# Approximate values from a learned model for known or invented materials (not calculations)

formula; functional; interface energy [J/m²]
YGa on top of InP (110); ML-DFT (r2SCAN); -1.00
TaPd3 on top of Si (111), with F segregated at the interface; ML-DFT (r2SCAN); -0.79
YZn3 on Si(110), with segregated Hf; ML-DFT (r2SCAN); 0.28
TaAl3 on top of GaN (000-1); ML-DFT (r2SCAN); -0.40
AuCu3 on top of AlGaAs2 (110); ML-DFT (r2SCAN); 0.94
V2AlC on Ge(110); ML-DFT (r2SCAN); 0.66
PdCoO2 on In2AsP(110); ML-DFT (r2SCAN); -1.65
Mo3Ge on c-BN(001); ML-DFT (r2SCAN); 4.24
Cu2Sb on top of 6H-SiC (0001); ML-DFT (r2SCAN); 1.65
TaRu on top of Si (001), with F segregated at the interface; ML-DFT (r2SCAN); -0.59
ZrZn2 on top of AlN (000-1); ML-DFT (r2SCAN); 1.32
NiAs2 on top of CdZnTe2 (110); ML-DFT (r2SCAN); 0.99
Ca on ZnS(110); ML-DFT (r2SCAN); -4.90
WIr on top of Ga2AsP (001); ML-DFT (r2SCAN); 1.23
ZrPt3 on top of diamond (110); ML-DFT (r2SCAN); 4.59
YGa2 on top of GaP (110); ML-DFT (r2SCAN); 0.47
NbAl3 on top of N-terminated diamond (110); ML-DFT (r2SCAN); 4.98
PdBi2 on AlSb(001); ML-DFT (r2SCAN); 0.52
TiOs on top of Ge (111); ML-DFT (r2SCAN); 1.22
Ru2Si on top of InAlAs2 (001); ML-DFT (r2SCAN); 1.11
TaRu on top of InAlP2 (001); ML-DFT (r2SCAN); 0.35
Sc3In on SiGe(110); ML-DFT (r2SCAN); -1.06
Y3Au2 on top of GaN (0001); ML-DFT (r2SCAN); 0.11
Ti3Sb on top of AlGaN2 (0001); ML-DFT (r2SCAN); -1.06